Output of a DFT surrogate (not calculations).

1. BiSr4PO (space group No. 107): ML-HSE06 high-frequency dielectric constant ε_∞ 7.0
2. Ba5Zn2B4O12F2 (space group No. 15): ML-r2SCAN ε_elec from r2SCAN 3.0